Output of a DFT surrogate (not calculations):

formula, symmetry, functional, result
rhombohedral Cu₅Au, R32, ML-PBEsol, modulus of elasticity in shear 50 GPa
CuBi2Se4, C2/m, ML-r²SCAN+rVV10, plasma energy ħω_p 2.21 eV